The following values are all machine-learning estimates of the named functional's results, rather than calculations or measurements. Some random noise has been added.

The ML-predicted HSE06 result for the total neutral-cluster binding energy of the dopant-decorated vacancy Be2P2V in Ge is 4.4 eV.
For Ta2B on Si(110) with the Mn interstitial at the interface (remark: an idealized interface), we find the ML-predicted r2SCAN bulk-to-interface transfer energy (dopant energy at the best interface site minus that in the semiconductor) to be about -2.58 eV.
Evaluating the E_bind (neutral pair from neutral constituents, positive = bound) for the Na-B pair (Na_Si–B_Si) in zinc blende SiGe (alloy with ordered site occupancy) with ML-predicted HSE06 gives 0.64 eV.
ML-predicted HSE06 predicts the complex binding energy (neutral pair from neutral constituents, > 0 is attractive) for the silver interstitial neighboring sulfur substituting for silicon in zinc-blende SiGe (chemically ordered alloy) to be about 1.60 eV.
In the ML-predicted HSE06 description of a Sb$_{Al}$-Si$_{O}$ pair in θ-aluminum(III) oxide (#12), the binding energy of the complex (neutral pair from neutral constituents, positive means attraction) is about 3.68 eV.
Using ML-predicted r2SCAN+rVV10, we find that the work of separation for the interface between TiAl(101) and Ti-terminated Ti2SnC(0001) (211 MAX type) containing O at 4.3 atoms per nm² (remark: this method has passed no lab check, and failed one on pairs that react) is 3.1 J m⁻².
For a system consisting of B on In's site next to Ba on In's site in InGaZnO4 (P2/m, an ordered alloy), the ML-predicted HSE06 complex binding energy (neutral defects, positive means attraction) is 0.80 eV.
In the case of the S2V complex in Si with the Mn_i defect attached (remark: all defects neutral), the interstitial trapping energy from ML-predicted HSE06 is 2.0 eV.
